ML-DFT-HSE06 gives ScY₂Li₃S₆(001) in I4/mmm (from the bulk band edges) an ionization potential of 5.57 eV.
ML-r²SCAN+rVV10 gives a (10-10)-oriented surface of BeS (beryllium sulfide) in P6₃mc (from the bulk band edges) an ionization potential of 6.65 eV.
ML-DFT-r2SCAN gives C₁₆H₂₀N₂OS(01-1) in P-1 (from the bulk band edges) an ionization potential of 5.18 eV.
ML-DFT-HSE06 gives GdRbF₄(201) in P4/mmm (from the bulk band edges) an ionization potential of 9.09 eV.